Approximate values: calculated results with some random noise added.

Modelling Hf(0001) on GaPO4(01−12) (berlinite structure) (remark: this method failed its lab check) with approximate r2SCAN+rVV10, one finds that the work of separation is 2.45 J/m².
Approximate r²SCAN puts the upper bound on the migration barrier (in all three dimensions) for Be_i migration in ordered zinc-blende In0.5Ga0.5As (2+ charge state) at 1.5 eV.
With exchange and correlation described by approximate r²SCAN, the segregation energy at the deepest site for Br dissolved in Ru at 500 K is -2.2 eV.
Modelling a Si substitutional on Hf complexed with a Si substitutional on Hf in ferroelectric orthorhombic HfO2 with approximate PBE0, one finds that the binding energy (positive if they attract) (Si_Hf(0) + Si_Hf(0) → Si_Hf–Si_Hf(0)) is about 1.14 eV.
For Pt on a lattice site complexed with the Na interstitial in Si, we find the approximate HSE transition level above valence band (+2/+1) to be about -0.2 eV.
Going by approximate r2SCAN with HSE06 band edges, the electron barrier for Li on top of InGaAs2(110) (remark: this method failed a lab check: a barrier's change between two contacts on one III–V crystal; this method failed a lab check: a barrier's change between two nitrides or other such compounds on Si or Ge) should be about -0.94 eV.
With approximate r2SCAN+rVV10 with HSE06 band edges, the hole barrier for P63/mmc Nb2GaC(0001) on R-3m KSmS2(0001) (remark: this method failed a lab check: a barrier's change between two metals on one substrate; 4f levels left out) is 0.17 eV.
At the approximate HSE level, the segregation energy (from the interior of Si) for substitutional Tl on Ge or Si sites at the Si/Si0.75Ge0.25(001) heterointerface (1.66×10¹⁴ cm⁻²) (remark: the alloy is an ordered stand-in) is about -0.2 eV.
The approximate r²SCAN result for the lowest energy found relative to the nearest pair (charge 0, 4.68 Å apart) of an Al substitutional on Zn complexed with a Li substitutional on Zn in InGaZnO4 (#10, chemically ordered alloy) is about 0.02 eV.
Going by approximate PBE0, the transition level above valence band (+3/+1) for a Ge substitutional on Ga complexed with a S substitutional on O in β-Ga2O3 should be about 1.40 eV.
Applied to a La substitutional on Hf complexed with a Si substitutional on Hf in HfO2 (#29), approximate HSE gives the binding energy (positive if they attract) (between neutral defects) as 1.31 eV.
We report the approximate HSE06+SOC segregation energy from the bulk for a-Ti0.50Si0.50/Si (contact sample 11, dopant: In_Si, plane 4, site 1, NN: 4 Si) as about -1.09 eV.
[approximate HSE] The binding energy (positive if they attract) (between neutral defects) for an As substitutional on Ge complexed with the H interstitial in rutile GeO2 is about 1.27 eV.
Within approximate HSE06+SOC, the electron barrier from the first layer into the second for ZnS0.6875Te0.3125/ZnSe0.875Te0.125 on GaAs(001) comes to -0.11 eV.
